Machine-learning estimates for real and hypothetical materials (not simulated directly).

We ran ML-r2SCAN+U on SrZnNi(PO₄)₂ (1̄11) (P1̄) (from the bulk band edges) and found that its ionization potential (IP) is 7.48 eV.
We ran ML-r2SCAN+rVV10 on KAlTe₂ (101) (I4/mcm) (from the bulk band edges) and found that its ionization potential (IP) is 5.05 eV.
We ran ML-r2SCAN meta-GGA on the (001) surface of BaScInTe2Se (Cm) (from the bulk band edges) and found that its ionization potential (IP) is 3.98 eV.
When NaBaB₅O₉ (010) (P2₁/c) (from the bulk band edges) is calculated with ML-r2SCAN+rVV10, the ionization potential (IP) is 6.83 eV.
When Y₂PoTe₅ (110) (Pnma) (from the bulk band edges) is calculated with ML-r2SCAN meta-GGA, the ionization potential (IP) is 5.23 eV.
We ran ML-r2SCAN+U+rVV10 on MnKF₃ (100) (P1̄) (from the bulk band edges) and found that its ionization potential (IP) is 4.74 eV.
We ran ML-r2SCAN+rVV10 on Tl₂BeCl₄ (102) (Pnma) (from the bulk band edges) and found that its ionization potential (IP) is 6.96 eV.
We ran ML-HSE06 hybrid DFT on SiGe₃S₈ (121̄) (P1) (from the bulk band edges) and found that its ionization potential (IP) is 7.07 eV.
We ran ML-r2SCAN meta-GGA on NaCdF₃ (112̄0) (R3c) (from the bulk band edges) and found that its ionization potential (IP) is 8.63 eV.
When Mg₃(AsO₄)₂ (101̄) (P2₁/c) (from the bulk band edges) is calculated with ML-HSE06 hybrid DFT, the ionization potential (IP) is 9.15 eV.
We ran ML-HSE06 hybrid DFT on BaSr₃S₄ (110) (P4/mmm) (from the bulk band edges) and found that its ionization potential (IP) is 5.07 eV.
We ran ML-r2SCAN meta-GGA on CaSbF₅ (011) (Pbcm) (from the bulk band edges) and found that its ionization potential (IP) is 7.23 eV.
We ran ML-r2SCAN meta-GGA on AlAsSe₃ (310) (Cmc2₁) (from the bulk band edges) and found that its ionization potential (IP) is 5.73 eV.
When 6H-perovskite Ba₃ErRu₂O₉ (202̄3) (from the bulk band edges) is calculated with ML-HSE06 hybrid DFT (remark: 4f levels left out), the ionization potential (IP) is 4.53 eV.
When Ge₈Se₇S (1̄12) (P1̄) (from the bulk band edges) is calculated with ML-r2SCAN+rVV10, the ionization potential (IP) is 5.22 eV.
We ran ML-r2SCAN+rVV10 on PoO₂ (101̄) (P1̄) (from the bulk band edges) and found that its ionization potential (IP) is 5.49 eV.